| Crystal | Symmetry | Theory | k²_max (thickness-shear mode) [%] |
|---|---|---|---|
| BeH$_{2}$O$_{4}$Si | #7 | ML-r2SCAN meta-GGA | 4 |
| AsN$_{4}$PZn$_{2}$ | #8 | ML-r2SCAN meta-GGA | 3 |
| zinc indium selenide | #121 | ML-r2SCAN+rVV10 and r2SCAN | 2 |
| Nb$_{2}$O$_{8}$Ta | #8 | ML-r2SCAN+U and HSE06 | 17 |
| F$_{12}$Mo$_{2}$Rb$_{3}$Tl$_{3}$ | #8 | ML-r2SCAN+U+rVV10 and HSE06 | 3 |
| ordered ZnSnSb$_{0.5}$P$_{1.5}$ | #5 | ML-r2SCAN meta-GGA | 0 |
| GeRbSe$_{4}$Tb | #4 | ML-r2SCAN+rVV10 and r2SCAN | 0 |
| CuF$_{7}$FeSr | #9 | ML-r2SCAN+U and HSE06 | 2 |
| Ga$_{2}$NiS$_{3}$Te | #1 | ML-r2SCAN and HSE06 | 2 |
| ordered HfTaIn$_{0.75}$Ga$_{0.25}$O$_{6}$ | #161 | ML-r2SCAN+U and HSE06 | 2 |
| MgZn2S3 | Cmc21 | ML-r2SCAN+rVV10 and r2SCAN | 3 |
| Ag$_{2}$F$_{6}$Zr | #5 | ML-r2SCAN meta-GGA | 7 |
| AlBr$_{2}$Cu$_{2}$O$_{3}$Rb | #155 | ML-r2SCAN meta-GGA | 0 |
| BaSb$_{2}$SrZn | #36 | ML-r2SCAN+rVV10 and r2SCAN | 22 |
| Lu$_{2}$S$_{5}$SrZn | #160 | ML-r2SCAN meta-GGA | 1 |
| CFMnO$_{3}$Rb | #188 | ML-r2SCAN+U and HSE06 | 0 |